Predictions of a model fitted to DFT for real and hypothetical materials (not first-principles results).

Q: What does ML-r2SCAN+rVV10 give for the Cu (001)/ZnTiO<sub>3</sub> (0001) interface (remark: this method failed a lab check)?
A: The ideal work of separation is 1.19 J/m2.

Task: estimate the ML-r2SCAN+rVV10 result for the CuZn (110)/RuO<sub>2</sub> (110) interface (remark: this method failed a lab check).
Answer: ideal work of separation 1.99 J/m2